Learned estimates of DFT results for real and hypothetical materials (not first-principles results):

| formula | symmetry | theory | result |
|---|---|---|---|
| tetragonal NbTa₇ | I4/mmm | ML-r²SCAN | volume 18.1 Å³ per atom |
| orthorhombic Rh₁₀Ag₂In₃ | Pnma | ML-vdW-DF3-opt2 | volume 15.2 Å³ per atom |
| orthorhombic V₃₉W₁₉Zr₂ | Pmmm | ML-r²SCAN | size of the spin polarisation at Fermi level 2.2 % |
| CdZr4(VO4)6 | R-3 | ML-r²SCAN | highest longitudinal phonon frequency at gamma 1027 cm-1 |